According to ML-r²SCAN+rVV10, Fm-3m KF(100) on Pna21 MgSiN2(010) has a shortest distance across of 1.8 Å.
At the ML-r²SCAN+rVV10 level, Fm-3m BaF2(110) on Pn-3m SiC2N4(111) shows a shortest distance across of 1.7 Å.
At the ML-r²SCAN+rVV10 level, a Sr2TiO4(001) (I4/mmm)/HfB12(100) (Fm-3m) stack shows a shortest distance across of 1.5 Å.
According to ML-r²SCAN+rVV10, Cmcm SrSn(111) on Fdd2 Y3Ge5(001) has a shortest distance across of 2.8 Å.
According to ML-r²SCAN+rVV10, a Li2CeP2(0001) (P-3m1)/YSi2(11-20) (P6/mmm) stack has a shortest distance across of 2.4 Å.
At the ML-r²SCAN+rVV10 level, a TiSi2(010) (Cmcm)/SrCN2(01-12) (R-3m) stack shows a shortest distance across of 2.1 Å.
At the ML-r²SCAN+rVV10 level, Pm-3m Ti3InN(110) on R32 Ni3Se2(10-11) shows a shortest distance across of 2.4 Å.
According to ML-r²SCAN+rVV10, a WN(10-10) (P-6m2)/NbIr3(100) (Pm-3m) stack, fit 2 has a shortest distance across of 2.1 Å.
At the ML-r²SCAN+rVV10 level, a TiAl(110) (P4/mmm)/ScN(100) (Fm-3m) stack shows a shortest distance across of 2.0 Å.
According to ML-r²SCAN+rVV10, a NbB2(0001) (P6/mmm)/Pd3S(001) (Cmcm) stack has a shortest distance across of 2.5 Å.
At the ML-r²SCAN+rVV10 level, a Fe4N(100) (Pm-3m)/K2Te(110) (Fm-3m) stack shows a shortest distance across of 2.7 Å.
At the ML-r²SCAN+rVV10 level, Fm-3m Au(110) on I4/mmm NbGa3(001) shows a shortest distance across of 2.6 Å.